According to an ML model of a dielectric-dependent hybrid + spin-orbit coupling, Sr0.5Pb0.5Sn0.5Ti0.5O3/PbHfO3 on SrTiO3(001) (remark: this method failed a lab check) has a valence-band edge of Sr0.5Pb0.5Sn0.5Ti0.5O3 above that of PbHfO3 of -0.03 eV. According to ML-DFT-r2SCAN, Au2Ta21Ni7S28 [R3, no. 146] has an enthalpy of formation of -0.97 eV/atom. According to ML-r2SCAN+rVV10 with HSE06 band edges, GaTe monolayer supported on Bi(01-12) (remark: this method failed a lab check) has an electron injection barrier of 0.59 eV. At the ML-r2SCAN+rVV10 level, Gd3Ga5O12(110) on top of CsO(010) (remark: this method failed a lab check) shows a work of separation of 1.28 J/m^2. At the ML-r2SCAN+rVV10 level, Na2BaBiH [P4/mmm, no. 123] shows a predicted VBM–CBM gap of 0.56 eV. At the ML-DFT-r2SCAN level, a dilute W solute in Pd [Fm-3m] shows a dissolution energy from the elemental solute of -0.84 eV. According to ML-DFT-r2SCAN, amorphous Si61Ta19La12Al8 oxide (remark: a learned potential made the glass) has a zero-frequency dielectric constant of 7.7. According to ML-DFT-r2SCAN, BaF4 [I4_1/a, no. 88] has a bulk modulus of 48.7 GPa.